Calculated results with some random noise added

[approximate HSE06] monoclinic HfO2 [P21/c], Nb on Hf's site next to interstitial H: trap level E_t − E_v (+/2+) = 3.77 eV